Output of a DFT surrogate for materials that may not exist:

compound & space group & case & functional & defect formation enthalpy ΔHf [eV] \\
\hline
GaZnAgSe3 & P321 & neutral vacant silver site, Ag-rich & ML-r2SCAN+rVV10 & 0.39 \\